{"compound": "amorphous SiO2/HfO2 with an oxide layer of 75% Pb and 25% Ta", "method": "ML-r2SCAN", "remark": "a learned potential made the glass; this method failed a lab check; the HfO2 is largely crystalline", "threshold-voltage change (ΔV_TH) [V]": -0.729}
{"compound": "(221)-oriented Ga5In3 surface", "space_group": "C2/c", "method": "ML-r2SCAN", "H adsorption energy (r2SCAN) [eV]": 0.30}
{"compound": "Zr2IrAu2Ge", "space_group": "Amm2", "method": "ML-LDA", "bulk elastic modulus [GPa]": 188}
{"compound": "SrS (100) on an InP (100) substrate, lattice match 2", "method": "ML-r²SCAN+rVV10", "remark": "this method failed a lab check", "W_sep [J/m2]": 0.77}
{"compound": "Sb2TeSe5", "space_group": "Pmmn", "method": "ML-HSE06", "estimated band gap [eV]": 0.22}
{"compound": "HfO2 covered by CoSn", "method": "ML-r2SCAN", "remark": "a learned potential made the glass", "ideal work of separation with unrelaxed surfaces [J/m2]": 0.39}
{"compound": "K2Y3BO4N2", "space_group": "R-3m", "method": "ML-HSE06", "optical dielectric constant": 3.49}
{"compound": "InGaN2", "space_group": "Pmc21", "system": "B on N's site", "method": "ML-r²SCAN with HSE06 band edges", "remark": "further charges may be stable", "acceptor ionization energy (0/−1) [eV]": 1.38}
{"compound": "a-Ga5Ge4Sb11Se80 (at.%)", "method": "ML-r²SCAN+D3", "remark": "a learned potential made the glass", "estimated gap without tail states [eV]": 1.29}
{"compound": "B (01-12)/ThO2 (111), lattice match 2", "method": "ML-r²SCAN+rVV10 with HSE06 band edges", "VBM of B relative to ThO2 [eV]": 3.64}
{"compound": "amorphous Sb97Sn3 oxide", "method": "ML-r²SCAN+rVV10", "remark": "a learned potential made the glass", "density [g/cc]": 5.69}
{"compound": "GeSi7C8", "space_group": "P3m1", "system": "germanium on the silicon site (GeSi), in the growth that favours it most", "method": "ML-r²SCAN with HSE06 band edges", "remark": "further charges may be stable", "defect formation energy at mid-gap [eV]": 0.42}
{"compound": "YNi3Al9", "space_group": "R32", "system": "neutral vacant aluminum site (VAl), Al-rich", "method": "ML-r2SCAN", "defect formation energy [eV]": 2.42}
{"compound": "Dy2Au2Sn", "space_group": "P42/mnm", "method": "ML-r2SCAN", "remark": "4f levels left out", "estimated band gap [eV]": 0.00}
{"compound": "RaHf4(PO4)6", "space_group": "R-3", "method": "ML-r2SCAN", "bulk elastic modulus [GPa]": 65}
{"compound": "Mn", "space_group": "Im-3m", "system": "dilute limit of Hf doping", "method": "ML-r2SCAN", "solution energy relative to the elemental solute [eV]": 0.14}
{"compound": "(100)-oriented ScIn3O3 surface", "space_group": "P4/mmm", "method": "ML-r2SCAN", "γ_surf [J/m2]": 0.36}
{"compound": "Ni (111)–ML MoSi2N4 interface", "method": "ML-r²SCAN+rVV10 with HSE06 band edges", "remark": "this method failed a lab check", "Schottky barrier to the conduction band [eV]": 0.23}
{"compound": "Al2Ag", "space_group": "I4/mmm", "system": "Ag and Al on each other's sites, charge: 0", "method": "ML-r2SCAN", "site-exchange energy for two neighboring atoms [eV]": 0.52}
{"compound": "a-Si14Sb45Se41 (at.%)", "method": "ML-r²SCAN+rVV10", "remark": "a learned potential made the glass", "density [g/cc]": 4.85}
{"compound": "Hf16Ga9PtAu4", "space_group": "P4/mmm", "method": "ML-r2SCAN", "modulus of rigidity (G) [GPa]": 57}
{"compound": "NiNb2O6", "space_group": "I-43d", "method": "ML-r²SCAN, quasi-harmonic to first order", "average linear CTE at 300 K (r2SCAN) [ppm/K]": 6.1}
{"compound": "MnRu5Al4", "space_group": "P4/mmm", "system": "(110) surface", "method": "ML-r2SCAN", "WF [eV]": 4.75}
{"compound": "Ir4Ag2B3", "space_group": "Amm2", "method": "ML-r2SCAN", "bulk elastic modulus [GPa]": 233}